Machine-learning estimates, not calculations

Task: estimate the estimated r2SCAN+rVV10 result for Pnma NiSi(011) on Fm-3m Au(110).
Answer: work of separation 2.6 J/m²

Q: What does estimated r2SCAN+rVV10 give for P-3m1 SrZn2As2(10-11) on Pnnm In4Se3(100)?
A: The work of separation is 0.8 J/m².

Q: What does estimated r2SCAN+rVV10 give for cubic FeCo(110) on a layered hexagonal MgMoN2(10-12) substrate (remark: this method failed a lab check: work of separation)?
A: The work of separation is 3.2 J/m².

Q: What does estimated r2SCAN+rVV10 give for F-43m BeS(110) on Fm-3m PbSe(110)?
A: The work of separation is 0.3 J/m².

Task: estimate the estimated r2SCAN+rVV10 result for D0a Cu3Al(100) on a SnSe(100) [Pnma] substrate (remark: this method failed a lab check: work of separation).
Answer: work of separation 0.9 J/m²

Q: What does estimated r2SCAN+rVV10 give for tetragonal PaAs2(001) on a trigonal Co2AlSi2(01-11) substrate?
A: The work of separation is 1.9 J/m².

Task: estimate the estimated r2SCAN+rVV10 result for cubic SrO(100) on a hexagonal CdSe(11-20) substrate.
Answer: work of separation 0.5 J/m²

Task: estimate the estimated r2SCAN+rVV10 result for L12 VRh3(100) on a hexagonal Ta2AlC(0001) substrate.
Answer: work of separation 6.2 J/m²

Q: What does estimated r2SCAN+rVV10 give for L12 TmIn3(100) on a stannite-type Cu2CdGeTe4(001) substrate (remark: this method failed a lab check: work of separation)?
A: The work of separation is 1.4 J/m².

Q: What does estimated r2SCAN+rVV10 give for MgCu2-type ZrW2(100) on a C49 ZrSi2(001) substrate?
A: The work of separation is 4.1 J/m².

Task: estimate the estimated r2SCAN+rVV10 result for face-centered cubic Rh(111) on a L12 ThRh3(111) substrate.
Answer: work of separation 4.1 J/m²

Q: What does estimated r2SCAN+rVV10 give for NiAl(110) on Mg-ended KMgF3(001) (cubic perovskite structure) (remark: this method failed a lab check: a work of adhesion's change between two substrates)?
A: The work of separation is 0.6 J/m².

Task: estimate the estimated r2SCAN+rVV10 result for I4/mcm Ni2B(101) on I-42d CuGaS2(101) (remark: this method failed a lab check: work of separation).
Answer: work of separation 1.7 J/m²

Q: What does estimated r2SCAN+rVV10 give for trigonal Sb2Te(0001) on an orthorhombic Cu3Ge(100) substrate?
A: The work of separation is 1 J/m².

Q: What does estimated r2SCAN+rVV10 give for rock-salt NbN(100) on a rhombohedral SrZrN2(10-14) substrate (remark: this method failed a lab check: work of separation)?
A: The work of separation is 1.2 J/m².

Task: estimate the estimated r2SCAN+rVV10 result for cubic NiAl(110) on a hexagonal LiPd(0001) substrate.
Answer: work of separation 3 J/m²

Task: estimate the estimated r2SCAN+rVV10 result for hexagonal PtSb(10-10) on a cubic NiMnSb(111) substrate.
Answer: work of separation 2.3 J/m²

Task: estimate the estimated r2SCAN+rVV10 result for P-62m TaN(10-10) on P4/mbm Hf3Si2(100).
Answer: work of separation 4 J/m²

Q: What does estimated r2SCAN+rVV10 give for tetragonal NbP(001) on a L12 VRh3(100) substrate?
A: The work of separation is 4.7 J/m².

Task: estimate the estimated r2SCAN+rVV10 result for tetragonal CsAgO(110) on an orthorhombic Sr3Sn2O7(100) substrate.
Answer: work of separation 0.4 J/m²

Task: estimate the estimated r2SCAN+rVV10 result for hexagonal Hf(0001) on a hexagonal ZrNi3(10-11) substrate.
Answer: work of separation 5.2 J/m²

Task: estimate the estimated r2SCAN+rVV10 result for hexagonal Tm(0001) on a C54 RuAl2(001) substrate (remark: this method failed a lab check: work of separation).
Answer: work of separation 3.3 J/m²

Q: What does estimated r2SCAN+rVV10 give for tetragonal TaO2(100) on an orthorhombic Ca3VN3(010) substrate (remark: this method failed a lab check: work of separation)?
A: The work of separation is 1.1 J/m².

Task: estimate the estimated r2SCAN+rVV10 result for Fdd2 Y3Ge5(010) on P-31m Ta2N(10-10).
Answer: work of separation 3.1 J/m²

Q: What does estimated r2SCAN+rVV10 give for body-centered cubic Nb(110) on a NaCl-type LiI(111) substrate (remark: this method failed a lab check: work of separation)?
A: The work of separation is 0.6 J/m².

Task: estimate the estimated r2SCAN+rVV10 result for tetragonal ZrH2(101) on a hexagonal GaN(11-20) substrate (remark: this method failed a lab check: work of separation).
Answer: work of separation 1.8 J/m²

Q: What does estimated r2SCAN+rVV10 give for tetragonal Nb4N5(001) on a tetragonal AcOCl(001) substrate (remark: this method failed a lab check: work of separation)?
A: The work of separation is 0.4 J/m².

Q: What does estimated r2SCAN+rVV10 give for tetragonal NbP(001) on a trigonal Sc2C(0001) substrate?
A: The work of separation is 2.9 J/m².

Task: estimate the estimated r2SCAN+rVV10 result for the ZnF2(110)–Rh(111) interface (remark: this method failed a lab check: a work of adhesion's change between two substrates).
Answer: work of separation 0.8 J/m²

Task: estimate the estimated r2SCAN+rVV10 result for Fm-3m Ag(110) on Pnma NdRhO3(001) (remark: this method failed a lab check: work of separation).
Answer: work of separation 1.6 J/m²

Q: What does estimated r2SCAN+rVV10 give for cubic Ti2C(100) on a tetragonal CdZnTe2(100) [zincblende (110)] substrate (remark: this method failed a lab check: work of separation)?
A: The work of separation is 1.4 J/m².

Q: What does estimated r2SCAN+rVV10 give for P63/mmc Nb4AlC3(0001) on P63/mmc Cr2AlC(0001)?
A: The work of separation is 5.2 J/m².